1. hexagonal Sc₅Si₃N (P6₃/mcm): ML-r²SCAN daylight transmittance of a 10 nm film 26.4 %
2. Hf8Be3Mo2Rh3 (I4/mmm): ML-r²SCAN elastic modulus (E) 195 GPa
3. trigonal Sc₃SeBr₇ (P3m1): ML-r²SCAN+rVV10 bulk-to-shear modulus ratio 1.72
4. orthorhombic NaBiC₄O₈ (Cmcm): ML-r²SCAN bulk-to-shear modulus ratio 2.42